## La2Au3ZnCa4 (R3m)
ML-DFT (r2SCAN) results
elastic modulus c$_{44}$: 13 GPa

## Zr2MoAl (P4/mmm)
ML-DFT (r2SCAN) results
elastic modulus c$_{44}$: 56 GPa

## MnAgSb$_{2}$ (P$\bar{3}$m1)
ML-DFT (r2SCAN) results
elastic modulus c$_{44}$: 24 GPa

## Mn3Sb6P2Se2S12 (P21)
ML-r2SCAN+rVV10 results
elastic modulus c$_{44}$: 15 GPa

## ordered Mg$_{0.5}$Zn$_{0.5}$SnSb$_{2}$ (I$\bar{4}$)
ML-r2SCAN+rVV10 results
elastic modulus c$_{44}$: 29 GPa

## BaPb$_{3}$ (P6$_{3}$/mmc)
ML-DFT (r2SCAN) results
elastic modulus c$_{44}$: 13 GPa

## sulphur trioxide (SO$_{3}$) (P$\bar{1}$)
ML-DFT (r2SCAN) results
elastic modulus c$_{44}$: 10 GPa

## SrAgCu$_{2}$Sn (I4mm)
ML-DFT (r2SCAN) results
elastic modulus c$_{44}$: 21 GPa

## SnB$_{2}$Se$_{4}$ (P2$_{1}$/c)
ML-DFT (r2SCAN) results
elastic modulus c$_{44}$: 22 GPa

## Sr$_{2}$Ag$_{3}$AuGa$_{4}$ (P$\bar{4}$m2)
ML-DFT (r2SCAN) results
elastic modulus c$_{44}$: 27 GPa

## CuPdSn (P$\bar{6}$2m)
ML-DFT (r2SCAN) results
elastic modulus c$_{44}$: 35 GPa

## Ca$_{2}$Au$_{7}$AlP$_{3}$ (I$\bar{4}$m2)
ML-DFT (r2SCAN) results
elastic modulus c$_{44}$: 26 GPa